Machine-learning estimates, not calculations

Nb5Si3(100)/In(110) by surrogate r2SCAN+rVV10 => interface separation energy 2.6 J/m2
hexagonal YSi2(11-20)/NiSi2(111) by surrogate r2SCAN+rVV10 => interface separation energy 1.5 J/m2
Mo2C(111)/hexagonal GaN(10-10) by surrogate r2SCAN+rVV10 (remark: this method failed a lab check: work of separation) => interface separation energy 2.7 J/m2
Ti3O(10-11)/HfW2(110) by surrogate r2SCAN+rVV10 => interface separation energy 4.9 J/m2
Y3GaO6(110)/AlPO4(10-10) by surrogate r2SCAN+rVV10 => interface separation energy 1.5 J/m2
Na(110)/X1 oxyorthosilicate-structured La2SiO5(100) stack by surrogate r2SCAN+rVV10 (remark: this method failed a lab check: a work of adhesion's change between two substrates) => work of interfacial separation per unit area 0.7 J/m2
Co(0001) on OsB2(110) (ruthenium diboride structure) by surrogate r2SCAN+rVV10 (remark: this method has passed no lab check, and failed one on pairs that react) => work of interfacial separation per unit area 3.9 J/m2
BaH2(100)/PdP2O6(210) by surrogate r2SCAN+rVV10 => interface separation energy 2.6 J/m2
CaGa4O7(20-1)/Sn2S3(001) by surrogate r2SCAN+rVV10 => interface separation energy 0.5 J/m2
Co2B(110)/Nb3Ge(111) by surrogate r2SCAN+rVV10 => interface separation energy 5.5 J/m2
Pa-3 RuSe2(100) on Pnma YCuS2(100) by surrogate r2SCAN+rVV10 => interface separation energy 0.9 J/m2
Pb(110)/CaI2(0001) by surrogate r2SCAN+rVV10 (remark: this method failed a lab check: work of separation) => interface separation energy 0.2 J/m2
FeRh(110)/Cu(111) by surrogate r2SCAN+rVV10 => interface separation energy 3.6 J/m2
TiSe2(0001)/ZrB12(110) by surrogate r2SCAN+rVV10 => interface separation energy 1.1 J/m2
Pm-3m NbIr3(100) on Pnma PdGe(101) by surrogate r2SCAN+rVV10 => interface separation energy 4 J/m2
ScSb(100)/Si(110) by surrogate r2SCAN+rVV10 (remark: this method failed a lab check: work of separation) => interface separation energy 1.4 J/m2
Ta2Se3(10-1)/Hf(0001) by surrogate r2SCAN+rVV10 => interface separation energy 2.2 J/m2
WC(11-20)/Cs2TeBr6(111) by surrogate r2SCAN+rVV10 (remark: this method failed a lab check: work of separation) => interface separation energy 1.1 J/m2
I-42m Cu2HgGeS4(110) on I4/mmm Sr2TiO4(001) by surrogate r2SCAN+rVV10 => interface separation energy 0.6 J/m2
RbTbSe2(10-14)/SrMg2Bi2(0001) by surrogate r2SCAN+rVV10 => interface separation energy 0.7 J/m2
ZrN(100)/CuAu(101) by surrogate r2SCAN+rVV10 => interface separation energy 2.1 J/m2
Zr2InN(0001)/PrMg(100) by surrogate r2SCAN+rVV10 => interface separation energy 2.3 J/m2
CuAu(101) on YSi(111) (CrB structure) by surrogate r2SCAN+rVV10 (remark: this method has passed no lab check, and failed one on pairs that react) => work of interfacial separation per unit area 2.2 J/m2
ScS(100)/Ba2NF(10-14) by surrogate r2SCAN+rVV10 (remark: this method failed a lab check: work of separation) => interface separation energy 0.9 J/m2